Pd15Sn4Sb (P4/mmm), (101) surface | ML-r²SCAN+rVV10 | γ_surf 1.77 J m-2
amorphous Ga40S28Te20Sb12 | ML-r²SCAN+rVV10 (remark: a learned potential made the glass) | ΔE_f -0.43 eV per atom
O13P2Y2Zr2 (Pmm2), 300 K | ML-DFT-r2SCAN | k_L (no isotope scattering) 2.50 W m-1 K-1
CCrTaZr6 (Imma) | ML-DFT-r2SCAN | plasma frequency 1.94 eV
amorphous Hf61Al21La10Ta8 oxide | ML-DFT-r2SCAN (remark: a learned potential made the glass) | static relative permittivity 17.9
Ni10SrZr(012) surface (Pmmm) | ML-DFT-r2SCAN | γ_surf 1.89 J m-2
CaYAgTeSe2 (Cmcm) | ML-r²SCAN+rVV10 | hole eff. mass 0.55 m0
AgAl2FrMgS5 (C222) | ML-r²SCAN+rVV10 | formation enthalpy -1.27 eV per atom
Cu2DyF16Fr4Na3 (Fm-3m) | ML-DFT-HSE06 (remark: 4f levels left out) | predicted band gap 3.69 eV
body-centered cubic Ta, isolated Sc impurity | ML-DFT-r2SCAN | E_sol relative to the pure solute element 0.85 eV
Ca4BiO(PO4)3 (P21/m), (11-1) surface | ML-DFT-r2SCAN | γ_surf 0.70 J m-2
Ge6La3N11(100) surface (P4bm) | ML-DFT-r2SCAN | E_vac − E_VBM 4.61 eV
As2Hf(102) surface (P4/nmm) | ML-r²SCAN+D4 | γ_surf 0.96 J m-2
Au2SmZn3(30-31) surface (P6/mmm) | ML-DFT-r2SCAN | E_vac − E_F 3.88 eV
Be7Sb8Sr (F-43m) | ML-DFT-r2SCAN | modulus of rigidity (G) 24.5 GPa
InP(100) [F-43m] with a Bi2OS2(001) [P4/nmm] overlayer, fit 2 | ML-r²SCAN+rVV10 with HSE06 band edges | valence-band offset (film minus the substrate) -0.73 eV
Co9Pt9Ti4Zr2 (Amm2) | ML-DFT-r2SCAN | compression modulus 207 GPa
Ta(110)–monoclinic tungsten trioxide-structured WO3(010) interface | ML-r²SCAN+rVV10 (remark: this method failed a lab check) | ideal work of separation 2.75 J m-2
Ba2CrNbO6 (R-3m) | ML-DFT-r2SCAN (remark: without LO-TO splitting) | highest phonon wavenumber at q = 0 (without LO–TO splitting) 797 cm-1
AuRu2Sn4(10-14) surface (R-3m) | ML-DFT-r2SCAN | γ_surf 1.02 J m-2
Cd2K2O6U (C2/m) | ML-DFT-r2SCAN | formation enthalpy -2.22 eV per atom
Ce(111)–rhombohedral perovskite-structured LaAlO3(10−10) interface | ML-r²SCAN+rVV10 (remark: this method failed a lab check) | ideal work of separation 1.59 J m-2
NbRh3(111) [Pm-3m] deposited on CdS(0001)B [P63mc], fit 2 | ML-r²SCAN+rVV10 (remark: this method failed a lab check) | ideal work of separation 2.41 J m-2
BiO6Ra2Ta(111) surface (C2/m), from the bulk band edges | ML-DFT-HSE06 | E_vac − E_VBM 5.20 eV